Surrogate-model predictions

formula & method & remark & work of separation [J/m²] \\
\hline
BaCeO3(001) (Pnma) grown on TlI(001) (Cmcm) & ML-r²SCAN+rVV10 & - & 0.77 \\
Pnma Co2Si(001) on C2/c Nb2O5(100) & ML-r²SCAN+rVV10 & this method failed a lab check: work of separation & 1.54 \\
AgCl(100) (Fm-3m) grown on CuI(100) (F-43m) & ML-r²SCAN+rVV10 & - & 0.38 \\
WC(11-20) (P-6m2) grown on Ca(111) (Fm-3m) & ML-r²SCAN+rVV10 & - & 2.56 \\
Pt3Ge2(100) (Pnma) grown on Ga(100) (Cmce) & ML-r²SCAN+rVV10 & - & 2.74 \\
SrPd2(110) (Fd-3m) grown on CdTe(110) (F-43m) & ML-r²SCAN+rVV10 & this method failed a lab check: work of separation & 1.36 \\
Be(0001) (P6_3/mmc) grown on VNi3(112) (I4/mmm) & ML-r²SCAN+rVV10 & - & 4.6 \\
Zr2Si(101) (I4/mcm) grown on Rh(111) (Fm-3m) & ML-r²SCAN+rVV10 & - & 4.84 \\
NbIr(100) (P4/mmm) grown on CuI(100) (F-43m) & ML-r²SCAN+rVV10 & this method failed a lab check: work of separation & 1.66 \\
TiTe2(0001) (P-3m1) grown on LiPd(10-10) (P-6m2) & ML-r²SCAN+rVV10 & - & 1.52 \\
Pt(111) (Fm-3m) grown on ScNi2(110) (Fd-3m) & ML-r²SCAN+rVV10 & - & 4.82 \\
Nb3Pt(110) (Pm-3n) grown on ScPtSb(110) (F-43m) & ML-r²SCAN+rVV10 & this method failed a lab check: work of separation & 2.97 \\
TaN(10-10) (P-62m) grown on CoGa3(111) (P4_2/mnm) & ML-r²SCAN+rVV10 & - & 2.93 \\
Zn(0001)/Al-ended Nb2AlC(0001) stack & ML-r²SCAN+rVV10 & this method has passed no lab check, and failed one on pairs that react & 1.81 \\
Pbcn FeAl3Si2(001) on R-3m LiRhO2(10-14) & ML-r²SCAN+rVV10 & this method failed a lab check: work of separation & 3.37 \\
ZrO2(110) (Fm-3m) grown on Cu2SiS3(010) (Cc) & ML-r²SCAN+rVV10 & - & 1.86 \\
Nb4AlC3(0001) (P6_3/mmc) grown on AuSn4(001) (Ccce) & ML-r²SCAN+rVV10 & - & 3.02 \\
La2O3(01-11) (P-3m1) grown on TlBiTe2(0001) (R-3m) & ML-r²SCAN+rVV10 & - & 0.27 \\
Fm-3m Au(100) on P4/nmm ZrS(001) & ML-r²SCAN+rVV10 & - & 1.08 \\
Pd4Se(100) (P-42_1c) grown on Rb2Se(110) (Fm-3m) & ML-r²SCAN+rVV10 & this method failed a lab check: work of separation & 1.16 \\
ZrSi(010) (Cmcm) grown on Nb3B4(001) (Immm) & ML-r²SCAN+rVV10 & - & 3.76 \\
P42/mnm IrO2(110) on Im-3m Na(110) & ML-r²SCAN+rVV10 & - & 2.43 \\
TiN(100) (Fm-3m) grown on Pd(110) (Fm-3m) & ML-r²SCAN+rVV10 & - & 2.61 \\
CdO(100) (Fm-3m) grown on TlCl(100) (Pm-3m) & ML-r²SCAN+rVV10 & - & 0.33 \\
TiGe2(010) (Fddd) grown on Pd4Se(100) (P-42_1c) & ML-r²SCAN+rVV10 & - & 3.46 \\
Cu3Au(111)/Zr-ended Zr2SnC(0001) stack & ML-r²SCAN+rVV10 & this method has passed no lab check, and failed one on pairs that react & 3.75 \\
TiSe(10-10) (P6_3/mmc) grown on Cu2ZnSnS4(001) (I-4) & ML-r²SCAN+rVV10 & this method failed a lab check: work of separation & 0.6 \\
FeRh(100) (Pm-3m) grown on SrZn2As2(10-11) (P-3m1) & ML-r²SCAN+rVV10 & this method failed a lab check: work of separation & 1.78 \\
Ti3O(0001) (P-31c) grown on InTe(111) (Fm-3m) & ML-r²SCAN+rVV10 & - & 2.56 \\
ScB2(10-11) (P6/mmm) grown on HfSiO4(101) (I4_1/amd) & ML-r²SCAN+rVV10 & this method failed a lab check: work of separation & 1.7 \\
Pm-3m Pd3Sn(100) on Pm-3m YMg(100) & ML-r²SCAN+rVV10 & - & 4.03 \\
CdF2(111) (Fm-3m) grown on MgAl2O4(111) (Fd-3m) & ML-r²SCAN+rVV10 & - & 2.07 \\